Estimates, from a fitted model

# ML-estimated modulus of elasticity [GPa]; ML-estimated enthalpy of formation ΔH_f [eV/atom]; ML-estimated bulk modulus [gigapascals]; ML-estimated Debye temperature [kelvin]; ML-estimated fusion temperature [K]
cubic BeHf (No. 221): 171 -0.19 118 330 1991
W0.62Pt0.38C1.007: 379 -0.05 330 440 2265
Ti0.94Nb0.06C: 463 -1.0 246 910 3239
MnGeHO: 69 -0.9 51 300 888
Mn2.5Fe0.51Si0.5P0.49: 207 -0.37 124 470 1441
Mo2O: 223 -0.75 271 400 1889
Mn2.95Ga0.66Si0.34: 178 -0.20 102 420 1371
LaS3Sm2Te3Yb: 68 -2.0 60 210 1731
Nb0.9V0.1O: 305 -2.2 230 530 2055
SbPdP: 131 -0.41 107 310 1132
HfNbTaTiScC5 (Fm-3m): 442 -0.9 239 620 3165
CoNiSb: 148 -0.17 143 320 1231
orthorhombic Zr2Sb2S (No. 36): 102 -1.1 84 270 1696
cubic Cu3Zr4CaO12 (No. 204): 235 -2.9 190 570 2073
VTiTa: 106 -0.03 142 240 1881
Os3Si2 (Pnma): 307 -0.26 291 340 2109
YCuSiO: 173 -1.8 123 440 1676
ScO: 265 -3.2 173 670 2720
Hf0.23Nb0.77B2: 542 -0.80 279 790 3279
Fe3AlN: 327 -0.39 215 580 1573
MoSn2 (Fddd): 153 -0.05 116 300 1452
Al2.5285Si0.4Ni2.0495Fe0.022: 215 -0.60 152 530 1573
cubic RhTi3N (No. 221): 257 -1.1 199 490 2049
Hf2.45Ni2Sn0.55: 177 -0.58 149 280 1807
TiNb0.56O0.44: 221 -1.3 184 430 2033
Zr2Na2NO3: 193 -2.7 116 530 2081
Te3Yb2: 53 -1.5 48.1 170 1602
Re3C: 513 -0.10 394 440 2851
Ag2SnK2Te4: 23.2 -0.55 19.4 140 927
V2La: 46.2 0.10 68 180 1309
Hf0.68Ti0.32: 127 -0.04 104 250 2010
FeSi0.85Ge0.15: 292 -0.35 180 620 1539